Machine-learning estimates, not calculations

With ML-r2SCAN+rVV10, we obtain for I4/m Zr5Te4(110) on Pm-3m TbMg(100) a separation work of 1.8 J/m2.
Calculations on P-3m1 Ni2In3(01-11) on R3c Ag3AsS3(11-20) with ML-r2SCAN+rVV10 (remark: this method failed a lab check: work of separation) yield a separation work of 1.3 J/m2.
With ML-r2SCAN+rVV10, we obtain for Sr₂NBr(101̄1) (R3̄m) deposited on SnSb₂Te₄(0001) (R3̄m) a separation work of 0.4 J/m2.
With ML-r2SCAN+rVV10, we obtain for B₁₃C₂(011̄5) (R3̄m) deposited on Ta₂C(0001) (P3̄m1) a separation work of 4.7 J/m2.